# Learned estimates of DFT results (not simulated directly)

[ML-DFT (r2SCAN)] Tc3Ti/a-Al2O3, with 4.5 interfacial O atoms per nm² (remark: a learned potential made the glass; this method failed a lab check): EWF = 4.6 eV
[ML-r2SCAN with HSE06 band edges] Ru2Si/SiGe(001) interface (remark: this method failed a lab check): n-type barrier height = 0.8 eV
[ML-DFT (r2SCAN)] Cr5Te (001) (C2/m): E_vac − E_F = 4.2 eV
[ML-r2SCAN with HSE06 band edges] strontium trisulfide (P-421m), Cl dopant on a S site (remark: further charges may be stable): (0/+1) CTL above the VBM = 0.7 eV